# A fitted model's guesses for possibly hypothetical materials (not first-principles results)

Rb2GeCl6 in Fm-3m was studied in ML-hybrid DFT (HSE06), where its predicted min. direct gap equals 3.24 eV.
IrO3Sr in P63mc was studied in ML-DFT (r2SCAN), where its bulk modulus equals 73 GPa.
Within ML-DFT (r2SCAN), B2O6RbTa in Pmn21 is found to have a highest electromechanical coupling k² in the thickness-shear mode of 4.2 %.
Within ML-r2SCAN shifted to the HSE06 gap, Ag3Zr4F19 in P-1 is found to have a reciprocal dispersive power of 61.2.
Hg5Mn3Rb6S7Se4 in P31m was studied in ML-r2SCAN shifted to the HSE06 gap, where its photon energy hν at the 10 per micron onset of direct absorption equals 2.98 eV.
Ca2MnV2O8 in C2/m was studied in ML-hybrid DFT (HSE06), where its RI equals 1.93.
Within ML-r2SCAN+U, Sr2NpPoO6 in C2/m is found to have a maximum local spin magnetic moment μ_spin within a sphere of 1.95 μ_B.
Within ML-DFT (r2SCAN), Ag4AuPd5 in P4/mmm is found to have an ε_2 at 2 eV excluding the intraband (Drude) term of 13.7.
BiCl12Rb4Sb in I41/amd was studied in ML-r2SCAN+rVV10, where its F_vib including zero-point energy at 600 K equals -213 meV atom⁻¹.
Within ML-DFT (r2SCAN), Ga2IrLi in Cmcm is found to have an ε_2 at 0.75 eV excluding the intraband (Drude) term of 38.5.
NbRu5Si4 in P4/mmm was studied in ML-DFT (r2SCAN), where its ε_2 at 0.75 eV excluding the intraband (Drude) term equals 21.0.
cubic yttrium oxide (110) with a trigonal ThCu2P2(0001) overlayer was studied in ML-r2SCAN+rVV10, where its interfacial dipole energy equals 1.62 eV.
Within ML-r2SCAN+rVV10, MgInAs in Pnma is found to have a B/G ratio of 2.05.
Br8NpSnTl2 in P-1 was studied in ML-r2SCAN+rVV10, where its energy separation to the next conduction band of the same spin equals 0.03 eV.
CsF2Fr in R-3m was studied in ML-DFT (r2SCAN), where its E_coh equals 3.63 eV atom⁻¹.
Within ML-DFT (r2SCAN), KLaO2 in R-3m is found to have a conduction-band polaron binding energy of 204 meV.
Within ML-r2SCAN+rVV10 shifted to the HSE06 gap, RbUOBr4 in C2/m is found to have a n_∞ of 1.89.
Within ML-r2SCAN+rVV10, Ga3BaAs4 in I-42m is found to have an E_coh of 3.48 eV atom⁻¹.
Within ML-hybrid DFT (HSE06), silver tetrachloroaluminate (AgAlCl4) in I-4 is found to have a predicted min. direct gap of 5.35 eV.
Ti8Ir5Ag3Si6Te2 in I-43m was studied in ML-HSEsol, where its total magnetic moment per atom equals 0.000 Bohr magnetons per atom.
C18H30Ag6N4O18Se2 in P-1 was studied in ML-r2SCAN+rVV10 shifted to the HSE06 gap, where its double refraction for 589 nm light equals 0.200.
Within ML-r2SCAN+rVV10, GeLa5Te4 in I4/mmm is found to have a reflectivity at 450 nm of 25.1 %.
Within ML-DFT (r2SCAN), AlAuCLa2 in P4/mmm is found to have an energy of formation including the spin-orbit interaction of -0.51 eV atom⁻¹.
Within ML-r2SCAN with HSE06 band edges, interstitial Sc in ScAcO3 in Cmc21 (in the growth that favours it most) (remark: further charges may be stable) is found to have a formation energy in the +2 charge state with the Fermi level at the valence band maximum of -3.86 eV.